Values estimated by a neural network for materials that may not exist (not simulated directly).

With ML-r2SCAN with HSE06 band edges, we obtain for interstitial Cs in Cs4EuMg3F12 (R-3m) (remark: further charges may be stable) a (0/−1) defect level above the top of the valence band of 3.57 eV.
With ML-r2SCAN+rVV10 with HSE06 band edges, we obtain for thallium(0001) deposited on lithium phosphate (110) an n-type barrier height of 4.40 eV.
Calculations on F-43m GaP(110) on P-3c1 Mg4Ta2O9(0001), fit 2 with ML-r2SCAN+rVV10 (remark: this method failed a lab check) yield a work of separation (WoS) of 0.41 J/m2.
With ML-r2SCAN with HSE06's shift, we obtain for (La0.66Y0.34)2O3 glass (remark: a learned potential made the glass; this method failed a lab check) an estimated Tauc gap energy ET of 4.97 eV.